Learned estimates of DFT results for possibly hypothetical materials

When In3PdPt2BrCl2O6 (R3, rhombohedral) (at 300 K) is calculated with ML-DFT (r2SCAN), the median free path (heat carriers) is 48 nm.